Estimated by a model fitted to DFT

{"formula": "P6/mmm TiB2(10-11)/Pbca PdSe2(001) junction", "xc": "ML-predicted r2SCAN+rVV10", "remark": "this method failed a lab check: work of separation", "work of separation [J/m^2]": 1.6}